Output of a DFT surrogate for possibly hypothetical materials (not calculations).

lanthanum indate/sodium antimonate heterojunction grown on LaAlO3(001) by an ML model of a dielectric-dependent hybrid + spin-orbit coupling (remark: this method failed a lab check) -> E_c(NaSbO3) - E_c(LaInO3) -2.31 eV